crystal; method; remark; effective work function [eV]
Zr3Fe gate electrode on HfO2; ML-r2SCAN meta-GGA; "a learned potential made the glass; this method failed a lab check"; 3.49
crystalline WAlN2 on amorphous HfSiO4; ML-r2SCAN meta-GGA; "a learned potential made the glass; this method failed a lab check"; 4.30
Ba3Mo gate electrode on Al2O3; ML-r2SCAN meta-GGA; "a learned potential made the glass; this method failed a lab check"; 3.27
AlNb gate electrode on ZrO2; ML-r2SCAN meta-GGA; "a learned potential made the glass; this method failed a lab check"; 3.75